Estimates only: a machine-learned model predicted what each named method would give, and no value below is a calculation or measurement. Some random noise has been added.

With the ML-predicted r2SCAN+rVV10 functional, the work of separation for the In(101)-on-B-ended VB2(0001) (aluminium diboride structure) interface carrying C at an areal density of 8.6 nm^-2 (remark: this method has passed no lab check, and failed one on pairs that react) works out to about 1.2 J/m².
In ML-predicted r2SCAN, the relaxed work of separation (cost per unit area of detaching the film, with the impurity on the more favourable face) associated with Zn(0001) on TiO2(110) (rutile structure) with 5.2 atoms/nm² of S between them (remark: not checked against measurements) is 0.7 J/m².
In the ML-predicted r2SCAN description of one F atom in an interstitial position where Ti3Cu4 meets Si(001) (remark: an idealized interface), the bulk-to-interface transfer energy (dopant energy at the best interface site minus that in the semiconductor) is -1.44 eV.
Note on the PtSi/Ge(110) heterointerface hosting Al substituting for Ge (remark: an idealized interface): interfacial dopant segregation energy with ML-predicted r2SCAN is about -1.7 eV.
For a layer of TiN(001) on a substrate of TaN-ended Ta2N(-12-11) (ε-Fe2N structure) with 0.42 ML of C sandwiched between them (remark: this method has passed no lab check, and failed one on pairs that react), we find the ML-predicted r2SCAN+rVV10 separation energy per unit area (after relaxation, impurity kept on the side that minimizes the energy) to be 0.6 J/m2.
Note on the ScGe/Si(001) interface with an interstitial F atom (remark: an idealized interface): segregation energy (best interface site versus semiconductor bulk, negative values favour pile-up) with ML-predicted r2SCAN is -2.6 eV.
Note that the ML-predicted r2SCAN+rVV10 relaxed work of adhesion for Bi(0001) in contact with MnP-type NiSi(210) across an interface containing H at a dose of 2.1e14 cm^-2 (remark: this method has passed no lab check, and failed one on pairs that react) is 1.0 J/m².
For substitutional Ru with substitutional Ca on the Ge site as its nearest neighbour in germanium, ML-predicted HSE06 gives the complex binding energy (sum of the two neutral formation energies minus that of the neutral pair) as 1.93 eV.
The value we adopt for the ML-predicted r2SCAN relaxed work of separation of the TiN(001)/TaN(11-20) (ε-TaN structure) interface after the addition of 5.1e14 H atoms per square centimetre (remark: not checked against measurements) is 0.4 J/m².
